Surrogate-model predictions

At the ML-predicted DFT-HSE06 level, arsenic incorporated on the silicon sublattice neighboring iron incorporated on the silicon sublattice (As_Si–Fe_Si) in α-quartz silicon(IV) oxide in P3_221, #154 (remark: shallow levels aren't counted) shows a (0/1+) level relative to the valence band maximum of 1.12 eV.
According to ML-estimated DFT-HSE06, cadmium incorporated on the hafnium sublattice neighboring silicon incorporated on the hafnium sublattice (Cd_Hf–Si_Hf) in m-hafnium(IV) oxide (remark: shallow levels aren't counted) has a (1−/0) level relative to the valence band maximum of 1.26 eV.
According to ML-estimated DFT-HSE06, interstitial copper neighboring interstitial nitrogen (Cu_i–N_i) in hafnon (hafnium(IV) silicate) (remark: shallow levels aren't counted) has a (3+/4+) level relative to the valence band maximum of 1.08 eV.
At the ML-estimated DFT-HSE06 level, iron incorporated on the aluminum sublattice neighboring a nitrogen antisite on the aluminum site (Fe_Al–N_Al) in aluminium nitride (AlN) (remark: shallow levels aren't counted) shows a (1−/0) level relative to the valence band maximum of 3.02 eV.
At the surrogate DFT-HSE06 level, tin incorporated on the carbon sublattice neighboring interstitial nitrogen (Sn_C–N_i) in 4H-carborundum in P6_3mc, #186 (remark: shallow levels aren't counted) shows a (0/1+) level relative to the valence band maximum of 1.58 eV.
According to surrogate DFT-HSE06, a substitutional fluorine atom neighboring interstitial sodium (F_Si–Na_i) in elemental silicon (Si) (remark: shallow levels aren't counted) has a (1+/2+) level relative to the valence band maximum of 0.31 eV.
According to ML-predicted DFT-HSE06, barium incorporated on the boron sublattice neighboring sodium incorporated on the boron sublattice (Ba_B–Na_B) in c-boron nitride (remark: shallow levels aren't counted) has a (0/1+) level relative to the valence band maximum of 1.43 eV.
At the estimated DFT-HSE06 level, a missing oxygen atom neighboring interstitial potassium (v_O–K_i) in β-gallium sesquioxide in C2/m, #12 (remark: shallow levels aren't counted) shows a (1+/3+) level relative to the valence band maximum of 2.4 eV.
At the ML-predicted DFT-HSE06 level, tungsten incorporated on the boron sublattice neighboring interstitial chlorine (W_B–Cl_i) in cubic boron monoarsenide (remark: shallow levels aren't counted) shows a (0/1+) level relative to the valence band maximum of 1.08 eV.
According to ML-predicted DFT-HSE06, tantalum incorporated on the zirconium sublattice neighboring interstitial chlorine (Ta_Zr–Cl_i) in monoclinic zirconium(IV) oxide in P2_1/c, #14 (remark: shallow levels aren't counted) has a (0/1+) level relative to the valence band maximum of 3.3 eV.
According to ML-estimated DFT-HSE06, a boron substitutional on zinc neighboring interstitial manganese in wurtzite zinc oxide in P63mc (remark: shallow levels aren't counted) has a (2+/3+) level relative to the valence band maximum of 0.99 eV.
According to ML-predicted DFT-HSE06, a substitutional aluminum atom neighboring interstitial sodium (Al_C–Na_i) in cubic diamond (carbon) (remark: shallow levels aren't counted) has a (0/1+) level relative to the valence band maximum of 0.4 eV.
At the ML-estimated DFT-HSE06 level, fluorine incorporated on the oxygen sublattice neighboring tungsten incorporated on the scandium sublattice (F_O–W_Sc) in cubic scandium sesquioxide (remark: shallow levels aren't counted) shows a (1−/0) level relative to the valence band maximum of 4.98 eV.
At the ML-DFT-HSE06 level, tin incorporated on the gallium sublattice neighboring the nitrogen self-interstitial (Sn_Ga–N_i) in gallium mononitride (GaN) (remark: shallow levels aren't counted) shows a (0/1+) level relative to the valence band maximum of 1.79 eV.
At the surrogate DFT-HSE06 level, Cl on O's site next to interstitial C in wurtzite BeO in P63mc (remark: shallow levels aren't counted) shows a (1−/0) level relative to the valence band maximum of 5.34 eV.
At the ML-predicted DFT-HSE06 level, Hf on Si's site next to Lu on Si's site in β-Si3N4 in P63/m (remark: shallow levels aren't counted) shows a (1−/0) level relative to the valence band maximum of 0.98 eV.
According to ML-predicted DFT-HSE06, nickel incorporated on the tin sublattice neighboring interstitial fluorine (Ni_Sn–F_i) in tetragonal rutile tin(IV) oxide (remark: shallow levels aren't counted) has a (2−/1−) level relative to the valence band maximum of 1.92 eV.
At the ML-DFT-HSE06 level, oxygen incorporated on the fluorine sublattice neighboring a missing calcium atom (O_F–v_Ca) in cubic calcium difluoride (remark: shallow levels aren't counted) shows a (0/1+) level relative to the valence band maximum of 1.76 eV.
At the ML-DFT-HSE06 level, C on Zn's site next to Ca on Zn's site in zinc-blende ZnS in F-43m (remark: shallow levels aren't counted) shows a (0/2+) level relative to the valence band maximum of 1.6 eV.
At the surrogate DFT-HSE06 level, cadmium incorporated on the hafnium sublattice neighboring sulfur incorporated on the oxygen sublattice (Cd_Hf–S_O) in monoclinic ordered Hf0.5Zr0.5O2 in Pc, #7 (atomically ordered alloy) (remark: shallow levels aren't counted) shows a (2−/0) level relative to the valence band maximum of 2.56 eV.
At the estimated DFT-HSE06 level, chlorine incorporated on the oxygen sublattice neighboring a missing oxygen atom (Cl_O–v_O) in orthorhombic disilicon dinitride oxide (Si2N2O) in Cmc2_1, #36 (remark: shallow levels aren't counted) shows a (3−/2−) level relative to the valence band maximum of 6.55 eV.
According to ML-predicted DFT-HSE06, Nb on Ge's site next to interstitial Mn in α-quartz GeO2 in P3121 (remark: shallow levels aren't counted) has a (1−/0) level relative to the valence band maximum of 5.35 eV.
According to surrogate DFT-HSE06, carbon incorporated on the oxygen sublattice neighboring interstitial copper (C_O–Cu_i) in fluorite ceric oxide (remark: shallow levels aren't counted) has a (0/1+) level relative to the valence band maximum of 2.36 eV.
At the surrogate DFT-HSE06 level, lithium incorporated on the titanium sublattice neighboring sulfur incorporated on the oxygen sublattice (Li_Ti–S_O) in tetragonal strontium titanium trioxide in I4/mcm, #140 (remark: shallow levels aren't counted) shows a (3+/5+) level relative to the valence band maximum of 1.13 eV.